Learned estimates of DFT results for known or invented materials:

ML-DFT (r2SCAN) run on TiTa2Mn [P4/mmm] finished: lowest bulk plasmon energy = 20.0 eV
ML-DFT (r2SCAN) run on NpCr3O3 [P63/m, #176] finished: Weiss temperature θW = -1493 K
ML-r2SCAN+rVV10 with HSE06 band edges run on NbSeCl3 [P2/c, #13], lanthanum incorporated on the chlorine sublattice (La(Cl)), growth conditions most conducive to defect formation (remark: further charges may be stable) finished: ΔEf(q = 0) with the Fermi energy at the VBM = 3.67 eV
ML-DFT (r2SCAN) run on ScCo6Al5 [Cmmm] finished: elastic modulus c11 = 333 GPa
ML-r2SCAN+rVV10 run on Co3AuAl8 [C2/m] finished: ρλ product along the least favorable axis = 35.1 ×10⁻¹⁶ Ω m²
ML-r2SCAN+rVV10 shifted to the HSE06 gap run on BaLi2La3BiSe4S4 [P1, #1] finished: long-wavelength Δn = 0.070
ML-DFT (r2SCAN) run on LaHfZr3W2C4 [P3m1, #156] finished: density of states at the Fermi level with spin-orbit coupling = 0.400 per eV per atom
ML-HSE06+SOC run on AlSb0.9375As0.0625–Ga0.6875In0.3125As heterointerface on a (001) In0.5625Al0.4375As substrate finished: predicted band gap Eg of AlAs0.0625Sb0.9375 = 1.15 eV
ML-r2SCAN+rVV10 run on Ba3V11Ge3S12O10 [P3m1, #156] finished: predicted SOC-corrected band gap = 0.03 eV
ML-DFT (r2SCAN) run on Ca5GaAg3PdAu4 [C2/m, #12] finished: predicted SOC-corrected band gap = 0.00 eV
ML-r2SCAN+rVV10 run on Ni2PdSe4S2 [P21/m, #11] finished: Debye temperature (ΘD) = 278 K
ML-DFT (r2SCAN) run on Sr3Mg12Ga4Sn [Pmma, #51] finished: P-wave velocity VP = 4.86 km/s